Machine-learning estimates, not calculations

Calculations on a complex of Al on the Si site and a Mn_i interstitial in silicon with ML-HSE06 yield a binding energy (positive if they attract) (Al_Si(-1) + Mn_i(+1) → Al_Si–Mn_i(0)) of 0.73 eV.
Calculations on a Sn atom occupying an Al site next to a vacant Al site in α-Al2O3 with ML-estimated HSE06 yield a binding energy of the pair in charge state 0 of 1.19 eV.
Calculations on the Ga interstitial directly beside a single Ga interstitial in beta-Ga2O3 (space group C2/m) with ML-HSE06 yield a fixed-charge binding energy (q = +4) of -0.61 eV.
With ML-predicted HSE06, we obtain for the Hf_C-Ti_Si pair in 4H-SiC (space group P63mc) a fixed-charge binding energy for Hf_C(0) + Ti_Si(-1) → Hf_C–Ti_Si(-1) of 0.72 eV.